- 1L-ZrS3 in contact with ZrN(100): ML-r2SCAN+rVV10 unrelaxed work of separation 2.98 J/m²
- CsCl-type HfPd(211) surface: ML-r2SCAN+rVV10 surface energy 1.93 J/m2
- Pt2Si on InP(110): ML-r2SCAN interface energy 0.75 J/m²
- orthorhombic Cu4GaSn(150) surface (Cmcm): ML-RPBE adsorption energy of CO by RPBE -0.54 eV
- Os(0001) on TiO2(110) (rutile type): ML-r2SCAN+rVV10 with HSE06 band edges electron barrier 0.55 eV
- monoclinic P2F7 (C2/c): ML-r2SCAN+U hole mass 5.2 m_e
- tetragonal BaLa2ZnS5 (I4/mcm), substitutional F impurity at the S site (F_S): ML-r2SCAN with HSE06 band edges (remark: further charges may be stable) transition level above valence band (+1/0) 2.32 eV
- Sn2UO2(PO4)2 (R3m), neutral P vacancy, P-rich: ML-r2SCAN defect formation energy 10.65 eV